Surrogate-model predictions

wurtzite GaN, nearest-neighbor pair of substitutional Hf on the Ga sublattice and substitutional As on the N sublattice by ML-HSE06 (remark: shallow levels aren't counted) -> transition level above valence band (+2/+1) 0.04 eV
c-In2O3, nearest-neighbor pair of a nitrogen interstitial and aluminum replacing an indium atom by ML-HSE06 (remark: shallow levels aren't counted) -> E_C − ε(+1/0) 0.46 eV
4H-SiC (space group P6₃mc, hexagonal), pair made of vanadium in an interstitial position and a vanadium dopant on a silicon site by ML-estimated HSE06 -> binding energy of the complex ((vanadium_Si-vanadiumᵢ)³⁺ from vanadium_Si¹⁺ + vanadiumᵢ²⁺, isolated defects minus complex) 0.34 eV
HfO2 (space group Pca21), Fe_i-O_i complex by ML-estimated HSE06 (remark: shallow levels aren't counted) -> +1/0 ionization level above the VBM 2.19 eV
diamond, N on C's site next to O on C's site by surrogate HSE06 -> binding energy (positive if they attract) (N_C(+1) + O_C(0) → N_C–O_C(+1)) 2.51 eV
silicon, vacancy of Si next to interstitial N by ML-predicted HSE06 (remark: shallow levels aren't counted) -> thermodynamic 0/-1 level above the valence band 0.78 eV
β-Ga2O3 (space group C2/m), single O atom replacing Ga adjacent to one K atom in an interstitial position by ML-estimated HSE06 (remark: shallow levels aren't counted) -> transition level below conduction band (+1/0) 1.75 eV
zinc-blende InP (space group F-43m), Ca on In's site next to a vacancy of P by ML-HSE06 (remark: shallow levels aren't counted) -> +2/0 charge-state transition energy above the VBM 0.46 eV
CaF2 (space group Fm-3m), interstitial Ta diffusion, fluorite-type, charge +5 by ML-estimated r2SCAN -> kinetic barrier to long-range diffusion 2.95 eV
HfZrO4 (space group Pc), As on the Zr site next to Sc substituting for Hf, an ordered alloy by estimated HSE06 -> binding energy of the complex formed via As_Zr(+1) + Sc_Hf(-1) → As_Zr–Sc_Hf(0) 0.33 eV
crystalline InGaZnO4, with Ga and Zn ordered in rows, one Ga atom in place of a host Zn atom and the In-on-Zn substitution side by side by ML-estimated HSE06 -> complex binding energy with E_F at the conduction band's bottom -0.37 eV
α-Al2O3, Be occupying one Al site next to a single Hf atom replacing Al by surrogate HSE06 -> equilibrium binding energy at the valence band's top -0.32 eV